Surrogate-model predictions

1. Fm-3m Cu(100) on P42/mnm ZnF2(100): surrogate r2SCAN+rVV10 (remark: this method failed a lab check: work of separation) work of separation per unit area 0.57 J/m2
2. film of tetragonal SrGa4(101) on orthorhombic nickel monosilicide (001): surrogate r2SCAN+rVV10 work of separation per unit area 2.15 J/m2
3. film of body-centered cubic tungsten(110) on cubic hafnium dodecaboride (100): surrogate r2SCAN+rVV10 work of separation per unit area 5.29 J/m2
4. film of cubic ZrIr3(111) on L12 ThRh3(100): surrogate r2SCAN+rVV10 work of separation per unit area 4.5 J/m2
5. film of B1 neodymium monotelluride (100) on MgCu2-type HfMo2(111): surrogate r2SCAN+rVV10 work of separation per unit area 2.44 J/m2
6. film of trigonal platinum diselenide (0001) on half-Heusler ThNiSn(110): surrogate r2SCAN+rVV10 (remark: this method failed a lab check: work of separation) work of separation per unit area 1.47 J/m2
7. Cmcm AgCuS(010) on R-3m RbNdS2(10-11): surrogate r2SCAN+rVV10 work of separation per unit area 0.51 J/m2
8. film of H-phase Ti2AlN(0001) on B3 aluminum antimonide (110): surrogate r2SCAN+rVV10 (remark: this method failed a lab check: work of separation) work of separation per unit area 2.69 J/m2
9. CuZn(110)/magnesium oxide (001) stack: surrogate r2SCAN+rVV10 (remark: this method failed a lab check: a work of adhesion's change between two substrates) interface separation energy 0.64 J/m2
10. film of cubic ScPt(110) on rhombohedral KDyS2(10-14): surrogate r2SCAN+rVV10 (remark: this method failed a lab check: work of separation) work of separation per unit area 1.03 J/m2
11. film of tetragonal Ta2Se(001) on trigonal dititanium oxide (10-10): surrogate r2SCAN+rVV10 work of separation per unit area 2.17 J/m2
12. film of tetragonal iron platinum (001) on hexagonal NbAu2(11-20): surrogate r2SCAN+rVV10 work of separation per unit area 4.78 J/m2
13. film of MgCu2-type HfMo2(100) on face-centered cubic platinum(100): surrogate r2SCAN+rVV10 work of separation per unit area 6.13 J/m2
14. film of orthorhombic ScAlN2(110) [wurtzite (10-10)] on cubic cadmium sulfide (110): surrogate r2SCAN+rVV10 work of separation per unit area 1.3 J/m2
15. Pbcn Rh2S3(010) on C2/m BaBiO3(10-1): surrogate r2SCAN+rVV10 work of separation per unit area 1.22 J/m2
16. film of cubic LuRh2(100) on cubic aluminum phosphide (110): surrogate r2SCAN+rVV10 (remark: this method failed a lab check: work of separation) work of separation per unit area 2.44 J/m2
17. film of orthorhombic dinickel silicide (101) on hexagonal LaGa2(0001): surrogate r2SCAN+rVV10 work of separation per unit area 2.93 J/m2
18. film of face-centered cubic palladium(111) on hexagonal tantalum disulfide (0001): surrogate r2SCAN+rVV10 work of separation per unit area 1.8 J/m2
19. film of γ-Ni(100) on orthorhombic titanium monosilicide (210): surrogate r2SCAN+rVV10 work of separation per unit area 4.57 J/m2
20. film of hexagonal Nb3S4(10-10) on tetragonal V3B2(110): surrogate r2SCAN+rVV10 work of separation per unit area 3.15 J/m2
21. film of hexagonal boron nitride (0001) on rhombohedral Bi4Te3(10-11): surrogate r2SCAN+rVV10 work of separation per unit area 0.19 J/m2
22. film of tetragonal strontium molybdate (001) on tetragonal Si3Ge(110) [diamond structure (100)]: surrogate r2SCAN+rVV10 work of separation per unit area 1.46 J/m2
23. film of tetragonal iron platinum (101) on orthorhombic RuGa2(001): surrogate r2SCAN+rVV10 (remark: this method failed a lab check: work of separation) work of separation per unit area 3.86 J/m2
24. Pm-3m SrTiO3(110) on Fd-3m ZnAl2S4(110): surrogate r2SCAN+rVV10 work of separation per unit area 1.1 J/m2
25. Pnma LaFeO3(100) on Pnma CaSnO3(001): surrogate r2SCAN+rVV10 work of separation per unit area 3.02 J/m2
26. film of hexagonal CaIn2P2(0001) on tetragonal lanthanum oxytelluride (101): surrogate r2SCAN+rVV10 work of separation per unit area 0.81 J/m2
27. film of hexagonal Nb3Se4(11-20) on hexagonal NbAu2(10-10): surrogate r2SCAN+rVV10 work of separation per unit area 2.36 J/m2
28. P63/mmc Ti3SiC2(0001) on Fm-3m Cu(100): surrogate r2SCAN+rVV10 work of separation per unit area 4.33 J/m2
29. film of tetragonal niobium phosphide (103) on cubic ZrRu(100): surrogate r2SCAN+rVV10 work of separation per unit area 4.1 J/m2
30. film of CrSi2-type tantalum digermanide (0001) on cubic beryllium sulfide (110): surrogate r2SCAN+rVV10 (remark: this method failed a lab check: work of separation) work of separation per unit area 0.75 J/m2
31. film of orthorhombic V6Si5(011) on cubic Cu3VS4(110): surrogate r2SCAN+rVV10 (remark: this method failed a lab check: work of separation) work of separation per unit area 1.82 J/m2
32. film of monoclinic lutetium niobate (110) on chalcopyrite copper aluminum ditelluride (110): surrogate r2SCAN+rVV10 work of separation per unit area 0.72 J/m2